SrHfN2 (No. 12) by ML-r²SCAN -> effective hole mass 0.6 m_e
BaTiRu2Ga4 (No. 166) by ML-r²SCAN -> plasma frequency ωp 3.6 eV
Ac3U3Cr2RhO18 (No. 136) by ML-r²SCAN+U -> bulk modulus B0 166 GPa
amorphous Zn62Al21In12Si5 oxide by ML-r²SCAN+rVV10 (remark: a learned potential made the glass) -> energy of formation -2.1 eV per atom